{"compound": "Ce2ThS5", "space_group": "Pnma", "system": "point defect V_S", "method": "ML-r²SCAN with HSE06 band edges", "remark": "further charges may be stable", "(+/0) CTL above the VBM [eV]": 1.76}
{"compound": "HgBeS2", "space_group": "I-42d", "system": "point defect S_Hg", "method": "ML-HSE06", "remark": "further charges may be stable", "(+/0) CTL above the VBM [eV]": 0.71}
{"compound": "GaNbO4", "space_group": "C2/m", "system": "point defect I_O", "method": "ML-r²SCAN with HSE06 band edges", "remark": "further charges may be stable", "(+/0) CTL above the VBM [eV]": 4.03}
{"compound": "Ga4C3", "space_group": "R-3m", "system": "point defect C_Ga", "method": "ML-HSE06", "remark": "further charges may be stable", "(+/0) CTL above the VBM [eV]": 1.52}
{"compound": "P", "space_group": "Pnnm", "system": "point defect Si_P", "method": "ML-HSE06", "remark": "further charges may be stable", "(+/0) CTL above the VBM [eV]": 0.31}
{"compound": "Sr2CaPN", "space_group": "P4/mmm", "system": "point defect H_i", "method": "ML-DD-RSH-CAM", "remark": "further charges may be stable", "(+/0) CTL above the VBM [eV]": 1.41}
{"compound": "NiGaCrO4", "space_group": "Imma", "system": "As on Cr's site", "method": "ML-HSE06", "remark": "further charges may be stable", "(+/0) CTL above the VBM [eV]": 2.57}
{"compound": "ordered In0.5Ga0.5As", "space_group": "P-4m2", "system": "point defect Si_Ga", "method": "ML-HSE06", "remark": "further charges may be stable", "(+/0) CTL above the VBM [eV]": 0.71}
{"compound": "MgZrN2", "space_group": "I41/amd", "system": "point defect Nb_Zr", "method": "ML-r²SCAN with HSE06 band edges", "remark": "further charges may be stable", "(+/0) CTL above the VBM [eV]": 1.63}
{"compound": "BiInS3", "space_group": "Pnma", "system": "Co on Bi's site", "method": "ML-HSE06", "remark": "further charges may be stable", "(+/0) CTL above the VBM [eV]": 0.28}
{"compound": "CdSeS", "space_group": "P213", "system": "point defect Se_i", "method": "ML-r²SCAN with HSE06 band edges", "remark": "further charges may be stable", "(+/0) CTL above the VBM [eV]": 0.38}
{"compound": "Ca2CdSe3", "space_group": "Cc", "system": "point defect Cd_Se", "method": "ML-DD-RSH-CAM", "remark": "further charges may be stable", "(+/0) CTL above the VBM [eV]": 2.69}
{"compound": "CuAsO4", "space_group": "C2/m", "system": "point defect Ca_Cu", "method": "ML-r²SCAN+rVV10 with HSE06 band edges", "remark": "further charges may be stable", "(+/0) CTL above the VBM [eV]": 0.90}
{"compound": "RbBiTe2", "space_group": "R-3m", "system": "point defect Bi_i", "method": "ML-r²SCAN+rVV10 with HSE06 band edges", "remark": "further charges may be stable", "(+/0) CTL above the VBM [eV]": 1.42}
{"compound": "MnNb3O8", "space_group": "Cm", "system": "point defect H_i", "method": "ML-HSE06", "remark": "further charges may be stable", "(+/0) CTL above the VBM [eV]": 0.80}
{"compound": "CsAuSiSe3", "space_group": "C2/m", "system": "point defect V_Au", "method": "ML-HSE06", "remark": "further charges may be stable", "(+/0) CTL above the VBM [eV]": 0.22}
{"compound": "C8H14N4S", "space_group": "P-1", "system": "point defect C_H", "method": "ML-DD-RSH-CAM", "remark": "further charges may be stable", "(+/0) CTL above the VBM [eV]": 2.48}
{"compound": "BaZnClF3", "space_group": "Cmc21", "system": "point defect V_F", "method": "ML-r²SCAN with HSE06 band edges", "remark": "further charges may be stable", "(+/0) CTL above the VBM [eV]": 4.75}
{"compound": "BeZnGe2As4", "space_group": "I-4", "system": "point defect Gd_Zn", "method": "ML-r²SCAN with HSE06 band edges", "remark": "further charges may be stable; 4f levels left out", "(+/0) CTL above the VBM [eV]": 1.21}
{"compound": "RbDyO2", "space_group": "R-3m", "system": "point defect F_O", "method": "ML-HSE06", "remark": "further charges may be stable; 4f levels left out", "(+/0) CTL above the VBM [eV]": 5.13}
{"compound": "BaScO3", "space_group": "P21/c", "system": "Sc vacancy", "method": "ML-r²SCAN with HSE06 band edges", "remark": "further charges may be stable", "(+/0) CTL above the VBM [eV]": 1.04}
{"compound": "AgMg2InTe4", "space_group": "I-42m", "system": "point defect Mn_Mg", "method": "ML-r²SCAN+rVV10 with HSE06 band edges", "remark": "further charges may be stable", "(+/0) CTL above the VBM [eV]": 0.01}
{"compound": "CuZn3InS5", "space_group": "P1", "system": "point defect Tm_Zn", "method": "ML-HSE06", "remark": "further charges may be stable; 4f levels left out", "(+/0) CTL above the VBM [eV]": 2.14}
{"compound": "ordered CdSe0.5S0.5", "space_group": "P3m1", "system": "point defect H_i", "method": "ML-DD-RSH-CAM", "remark": "further charges may be stable", "(+/0) CTL above the VBM [eV]": 2.22}